ML estimates (not calculations)

LaYNiPd in No. 111 was studied in ML-r2SCAN meta-GGA, where its plasma frequency equals 4.4 eV.

Within ML-r2SCAN meta-GGA, GdBiTe₃ in No. 161 is found to have a mean lattice thermal conductivity with one isotope of each element at 300 K by the Boltzmann equation in r2SCAN of 1.2 W/(m K).

Within ML-HSE06 hybrid DFT, Ca₂P₆O₁₇ in No. 4 is found to have an electronic permittivity of 2.4.

Within ML-r2SCAN+rVV10 with HSE06 band edges, R-3m LiCoO2(0001) on F-43m GaAs(111)B is found to have a valence offset (film less substrate) of -2.4 eV.

Within ML-r2SCAN meta-GGA, a-Al₂O₃ covered by crystalline Au₃Mo (remark: a learned potential made the glass) is found to have a unrelaxed work of separation of 1.1 J/m².

Within ML-HSE06 hybrid DFT, C₁₇H₁₃ClO₂ in No. 4 is found to have an estimated band gap of 3.6 eV.

Within ML-r2SCAN+rVV10, amorphous Ba49Si23Ge16Ti12 oxide (remark: a learned potential made the glass) is found to have a Young's modulus of 52 GPa.

The (001) face of Ag₂Cu(NO₃)₄ in No. 9 (from the bulk band edges) was studied in ML-r2SCAN+U, where its ionization potential equals 7.1 eV.

Within ML-r2SCAN meta-GGA, Ti3Au on β-Ga2O3(100) is found to have an interface energy of -3.3 J/m².

BaYSn₃ in No. 63 was studied in ML-r2SCAN meta-GGA, where its resistivity at 300 K equals 69 μΩ cm.

Within ML-RPBE, the (11-1) face of AuSn₂As₃ in No. 9 is found to have a surface energy of 0.3 J/m².

OsW₂Se₄ in No. 2 (temperature: 300) was studied in ML-r2SCAN+rVV10, where its mean lattice thermal conductivity with one isotope of each element at 300 K by the Boltzmann equation in r2SCAN equals 11 W/(m K).